Surrogate-model predictions

orthorhombic Ca₃SiO(100) with a cubic YNiBi(110) overlayer was studied in surrogate r²SCAN+rVV10, where its work of separation W_sep equals 1.53 J m-2.

cubic BaSe(100) with a cubic Ca₃SnO(110) overlayer was studied in surrogate r²SCAN+rVV10, where its work of separation W_sep equals 0.59 J m-2.